Within ML-r²SCAN, Ag2ScLa6 [Pnnm] is found to have an elastic constant C12 of 24 GPa.
Within ML-r2SCAN and HSE06, Li₆Zr₆HCl₁₈ [No. 1] is found to have a lattice contribution to the permittivity ε_latt of 4.21.